| formula | symmetry | functional | elastic tensor component C11 [GPa] |
|---|---|---|---|
| Ga2 Ge1 Ir4 Zn1 | R-3m, #166 | ML-DFT-r2SCAN | 353 |